| Crystal | Symmetry | Theory | Remark | Result |
|---|---|---|---|---|
| AlGaN2(010) [Pmc2_1] [wurtzite (10-10)] contacted by Zr(0001) [P6_3/mmc] | - | ML-r2SCAN+rVV10 with HSE06 band edges | this method failed a lab check | electron barrier height 1.73 eV |
| monoclinic MoB2O6 | Cm, #8 | ML-r2SCAN | without LO-TO splitting | top zone-centre optical mode 1426 cm^-1 |
| nickel containing dissolved strontium at 600 kelvin | - | ML-r2SCAN | - | free energy of solute segregation to grain boundaries -2.19 eV |
| monoclinic V2FeSrNa2O8 | C2/m, #12 | ML-r2SCAN+U | - | hole mass 7.1 m0 |